ML estimates for known or invented materials (not simulated directly)

Task: estimate the ML-r²SCAN+rVV10 result for Fm-3m ZrN(100) on Pm-3m LaMg(100) (remark: this method failed a lab check).
Answer: work of separation 1.53 J/m2

Task: estimate the ML-r²SCAN+rVV10 result for platinum(II) sulfide (100) covered by lithium selenide (111) (remark: this method failed a lab check).
Answer: work of separation 1.03 J/m2

Q: What does ML-r²SCAN+rVV10 give for tin disulfide (0001) covered by aluminum(110) (remark: this method failed a lab check)?
A: The work of separation is 1.91 J/m2.

Task: estimate the ML-r²SCAN+rVV10 result for Fd-3m NdMg2(110) on P4/mbm YB4(001) (remark: this method failed a lab check).
Answer: work of separation 3.65 J/m2

Task: estimate the ML-r²SCAN+rVV10 result for R-3m Sb(0001) on P63/mmc Sc2O2S(0001) (remark: this method failed a lab check).
Answer: work of separation 0.31 J/m2

Q: What does ML-r²SCAN+rVV10 give for cesium fluoride (100) covered by indium antimonide (110) (remark: this method failed a lab check)?
A: The work of separation is 0.20 J/m2.

Task: estimate the ML-r²SCAN+rVV10 result for tin dioxide (110) covered by platinum(110), coincidence cell 2 (remark: this method failed a lab check).
Answer: work of separation 1.72 J/m2

Task: estimate the ML-r²SCAN+rVV10 result for CaCd2P2(0001) covered by perovskite calcium stannate (010) (remark: this method failed a lab check).
Answer: work of separation 1.29 J/m2

Q: What does ML-r²SCAN+rVV10 give for aluminum nitride (11-20) covered by Ba4Sb2O(101) (remark: this method failed a lab check)?
A: The work of separation is 0.98 J/m2.

Task: estimate the ML-r²SCAN+rVV10 result for Fm-3m YSb(100) on P4mm BaTiO3(100) (remark: this method failed a lab check).
Answer: work of separation 1.15 J/m2

Q: What does ML-r²SCAN+rVV10 give for antimony selenide (100) covered by palladium sulfide (101) (remark: this method failed a lab check)?
A: The work of separation is 0.57 J/m2.

Task: estimate the ML-r²SCAN+rVV10 result for beryllium telluride (100) covered by barium germanate (001) (remark: this method failed a lab check).
Answer: work of separation 1.17 J/m2

Q: What does ML-r²SCAN+rVV10 give for I4/mcm W2B(101) on F-43m InP(110) (remark: this method failed a lab check)?
A: The work of separation is 2.82 J/m2.

Task: estimate the ML-r²SCAN+rVV10 result for cobalt aluminate (110) covered by zirconium monosulfide (001) (remark: this method failed a lab check).
Answer: work of separation 1.08 J/m2

Q: What does ML-r²SCAN+rVV10 give for rhodium(111) covered by hafnium digermanide (001), coincidence cell 2 (remark: this method failed a lab check)?
A: The work of separation is 3.96 J/m2.

Q: What does ML-r²SCAN+rVV10 give for calcium chromate (100) covered by aluminum tantalate (001) (remark: this method failed a lab check)?
A: The work of separation is 1.10 J/m2.

Task: estimate the ML-r²SCAN+rVV10 result for Bi2GeTe4(0001) covered by YGe(001) (remark: this method failed a lab check).
Answer: work of separation 0.78 J/m2

Q: What does ML-r²SCAN+rVV10 give for fcc cobalt(111) covered by hafnium carbide (100) (remark: this method failed a lab check)?
A: The work of separation is 3.08 J/m2.

Q: What does ML-r²SCAN+rVV10 give for BaCu2O2(001) covered by molybdenum phosphide (10-10) (remark: this method failed a lab check)?
A: The work of separation is 1.21 J/m2.

Q: What does ML-r²SCAN+rVV10 give for P63/mmc Co(0001) on I4/mmm Ba3In2O6(001) (remark: this method failed a lab check)?
A: The work of separation is 1.17 J/m2.

Q: What does ML-r²SCAN+rVV10 give for tellurium trioxide (01-12) covered by TiRe(110) (remark: this method failed a lab check)?
A: The work of separation is 6.06 J/m2.

Q: What does ML-r²SCAN+rVV10 give for silver(100) covered by zirconium pentatelluride (021), coincidence cell 3 (remark: this method failed a lab check)?
A: The work of separation is 0.90 J/m2.

Task: estimate the ML-r²SCAN+rVV10 result for P21 HfZrO4(10-2) [ferroelectric hafnia (210)] on Fd-3m MgAl2O4(100), fit 2 (remark: this method failed a lab check).
Answer: work of separation 3.00 J/m2

Q: What does ML-r²SCAN+rVV10 give for F-43m GaN(110) on Cmcm HfTe5(010) (remark: this method failed a lab check)?
A: The work of separation is 0.39 J/m2.